Surrogate-model predictions

| crystal | space group | case | method | remark | result |
|---|---|---|---|---|---|
| 3C-SiC | - | Cl_C-In_Si complex | ML-HSE06 | - | binding energy (positive if they attract) (Cl_C(+1) + In_Si(-1) → Cl_C–In_Si(0)) 1.33 eV |
| monoclinic HfO2 | P21/c | Cu on Hf's site next to a vacancy of O | surrogate HSE06 | shallow levels aren't counted | ε(-1/-3) above the valence band maximum 4.63 eV |
| monoclinic ZrO2 | P21/c | Ge on Zr's site next to Se on O's site | estimated HSE06 | shallow levels aren't counted | thermodynamic +2/0 level above the valence band 1.71 eV |
| α-Al2O3 | - | substitutional Zr on the Al sublattice beside Sn in place of one Al atom | ML-estimated HSE06 | - | binding energy (positive if they attract) (Sn_Al(-1) + Zr_Al(0) → Sn_Al–Zr_Al(-1)) 1.14 eV |